Rough figures, taken from calculations and perturbed at random

approximate HSE predicts that Nb on Hf's site next to interstitial N in monoclinic HfO2 (P21/c) (remark: Nb_Hf–N_i(-2) can rearrange into a lower defect; Nb_Hf–N_i can rearrange into a lower defect; N_i(-3) can rearrange into a lower defect; the host may rearrange around N_i(-3); N_i can rearrange into a lower defect) has a binding energy for (Nb_Hf–N_i)[−2] formed from Nb_Hf[+1] + N_i[−3] (energy cost of separating the pair) of 1.12 eV.